MgF2 (P42/mnm), at 300 K
functional: ML-r2SCAN
Cv-weighted anharmonic phonon linewidth as % of frequency: 1.18

ordered CsScCd0.5Hg0.5Te3 (No. 12), at 300 K
functional: ML-r2SCAN+rVV10
Cv-weighted anharmonic phonon linewidth as % of frequency: 4.58

K3TaO4 (No. 62), at 300 K
functional: ML-r2SCAN
Cv-weighted anharmonic phonon linewidth as % of frequency: 6.90

CaPr6Mn6Sb8At2 (No. 13), at 300 K
functional: ML-r2SCAN+rVV10
Cv-weighted anharmonic phonon linewidth as % of frequency: 1.27

Cu3VS4 (P-43m), at 300 K
functional: ML-r2SCAN
Cv-weighted anharmonic phonon linewidth as % of frequency: 1.62

Mg27Ir2O31 (No. 82), at 300 K
functional: ML-r2SCAN
Cv-weighted anharmonic phonon linewidth as % of frequency: 1.38

LiIrSi2O6 (No. 15), at 300 K
functional: ML-r2SCAN
Cv-weighted anharmonic phonon linewidth as % of frequency: 1.96

Hg2HfTe4 (No. 12), at 300 K
functional: ML-r2SCAN+rVV10
Cv-weighted anharmonic phonon linewidth as % of frequency: 4.72